ML-r²SCAN predicts that the Cu_Ra + Ra_Cu antisite pair in Ra2CuWO6 [I4/mmm] (charge: 0) has an energy to exchange two nearby atoms of 3.89 eV. ML-r2SCAN+U gives the (2-1-14) surface of PbUNbO6 [P-31c] a surface energy of 0.58 J/m². ML-r²SCAN gives a (31-1) slab of Mn10Co2Sn4W [C2/m] a surface energy of 1.31 J/m². ML-r2SCAN+rVV10 gives Cu10Zn2Sb4S13 [I-42m] (remark: without LO-TO splitting) a top optical phonon of 357 cm⁻¹. ML-r²SCAN predicts that a solid solution of beryllium in cobalt at a temperature of 600 K has a free energy of segregation to grain boundaries of -0.32 eV. ML-r2SCAN+rVV10 predicts that Zn3AgSe4 [Cmmm] has a plasma frequency of 2.79 eV. ML-r²SCAN predicts that Mg2Rh3Te [P42/m] has a plasma frequency of 3.32 eV. ML-r²SCAN gives a (21-30) slab of Re6IrV3 [P63mc] a work function of 4.53 eV. ML-HSE06 predicts that Cd3Sb3As2P [P21] has a predicted band gap of 0.80 eV. ML-r2SCAN+rVV10 predicts that Tl2NbCl6 [P61] has a mean electron mass of 4.0 electron masses. ML-r2SCAN on a learned potential's paths predicts that V_N migration in ZrCa3N4 [Pm-3m] (path: the easiest) has a migration barrier of 1.37 eV. ML-r²SCAN predicts that the Sn_Co + Co_Sn antisite pair in In2Co3Sn2S7 [P-1] (charge: 0) has an energy to exchange two nearby atoms of 1.40 eV. ML-HSE06 + SOC predicts that the In0.75Al0.25As0.875Sb0.125/SiGe (Ge content 96.875%) heterojunction, coherently strained to (110)-oriented InAs (remark: this method failed a lab check) has an electron barrier from the first layer into the second of -0.40 eV. ML-r²SCAN predicts that GdZrTa3O11 [C2] has a hole mass of 2.91 m_e. ML-r2SCAN+rVV10 gives Pd5InAs [P4/mmm] a shear modulus of 63 GPa. ML-r2SCAN+rVV10 gives a (101) slab of Dy(OH)2Br [P21/m] (remark: 4f levels left out) an ionization potential of 6.66 eV. ML-r²SCAN gives Sr5NbAs5 [Pbcm] (T/K = 300) an isotopically pure lattice thermal conductivity of 1.62 W/(m K). ML-r2SCAN+rVV10 gives Ta7Tl2Rh7Se4 [Cm] a predicted band gap of 0.00 eV. ML-r2SCAN+rVV10 with HSE06 band edges predicts that the wurtzite-type ZnO (11−20)/Sn (100) interface has an electron barrier of -0.14 eV. ML-HSE06 + SOC predicts that Al0.375Ga0.625N/In0.125Al0.875N on GaN(0001) (remark: this method failed a lab check) has an electron barrier from the first layer into the second of 0.20 eV. an ML model of a learned potential predicts that amorphous Si-Al-O-N (cation ratio Si:Al = 57:43, N/(N+O) = 0.17) has a density of 2.62 g/cm³. ML-evGW0 predicts that Mg3(SO4)2(SeO4) [Cmcm] has a predicted band gap of 8.66 eV. ML-HSE06 gives a carbon-on-oxygen substitution (CO) in Li2PdO2 [Immm] (remark: further charges may be stable) a transition level above valence band (0/-1) of 2.22 eV. ML-r2SCAN+rVV10 predicts that amorphous InGeZnOx (In:Ge:Zn = 76:12:12) (remark: a learned potential made the glass) has a density of 6.51 g/cm³. ML-r2SCAN+rVV10 gives CsCuI2Br [C2/m] an energy of formation of -0.92 eV per atom. ML-G0W0 with spin-orbit coupling predicts that BiTeO4F [C2/m] has a predicted band gap of 4.34 eV. ML-r²SCAN gives TiAl3 on top of GaN (10-10) an interface energy of 0.46 J/m². ML-r²SCAN gives a (010) slab of (NH4)5KNb6Br20 [Cm] an ionization potential of 4.67 eV. ML-r2SCAN+D3 predicts that amorphous Si–Sb–Se (20 at.% Si, 26 at.% Sb and 54 at.% Se) (remark: a learned potential made the glass) has a predicted gap without tail states of 1.67 eV. ML-r2SCAN+rVV10 gives the (001) surface of CdIn2Se3 [C2/m] a surface energy of 0.30 J/m². ML-r2SCAN+U+rVV10 gives CsNiMoBr6 [Cm] (T/K = 300) an isotopically pure lattice thermal conductivity of 0.74 W/(m K). ML-r2SCAN+rVV10 gives a (001) slab of Rb2LaYC4O12 [P-1] a surface energy of 0.43 J/m².